Predictions of a model fitted to DFT for possibly hypothetical materials (not simulated directly):

ML-r2SCAN+rVV10 predicts that Al2O3-La2O3-Ta2O5 glass (30 mol% La2O3 and 8 mol% Ta2O5, balance Al2O3) (remark: a learned potential made the glass) has a ΔE_form of -3.4 eV per atom. ML-r2SCAN+rVV10 predicts that triclinic C11H10ClFO2S in P-1 has an average electron effective mass of 7 mₑ.